Estimated by a model fitted to DFT

PdCoO2 (01-12)/Sr2ZnN2 (110)
functional: surrogate r²SCAN+rVV10
remark: this method failed a lab check: work of separation
work of separation per unit area: 1.37 J/m2

hexagonal YSi2 (10-11)/Ti2O (10-10)
functional: surrogate r²SCAN+rVV10
work of separation per unit area: 3.31 J/m2

LiTaO3 (11−20) with a Hf (0001) overlayer
functional: surrogate r²SCAN+rVV10
remark: this method failed a lab check: a work of adhesion's change between two substrates
interface separation energy: 2.67 J/m2

BAs (111)B/HfSe2 (0001)
functional: surrogate r²SCAN+rVV10
work of separation per unit area: 0.77 J/m2